Values estimated by a neural network for real and hypothetical materials (not simulated directly)

We ran ML-hybrid DFT (HSE06) on TiV₂Ru₃O₁₂ (P2₁/c) and found that its estimated energy gap is 0.66 eV.
We ran ML-DFT (r2SCAN) on Li3CaAl3ZnSe8 (P-1) and found that its clamped-ion dielectric permittivity ε(∞) is 4.77.
We ran ML-r2SCAN+rVV10 with HSE06 band edges on Ta₂Se/monolayer PbI₂ (remark: this method failed a lab check) and found that its Schottky barrier height for electrons is -0.31 eV.
We ran ML-DFT (r2SCAN) on TaV on amorphous HfO2 with 2 O/nm² between them (remark: a learned potential made the glass; this method failed a lab check) and found that its effective work function of the metal on the dielectric is 3.85 eV.
When BaCa₂Hf₃O₉ (P1̄) is calculated with ML-hybrid DFT (HSE06), the estimated energy gap is 5.54 eV.
When the (100) surface of Cu(BrO3)2 (P21) (from the bulk band edges) is calculated with ML-r2SCAN+U, the ionization potential (IP) is 7.67 eV.
We ran ML-DFT (r2SCAN) on a neutral vacancy on the titanium sublattice in Ti₁₆Si₃₁P (C2) (Ti-rich) and found that its energy of formation is 3.18 eV.
We ran ML-hybrid DFT (HSE06) on Sc₃PdGaO₇ (P6₃) and found that its estimated energy gap is 3.04 eV.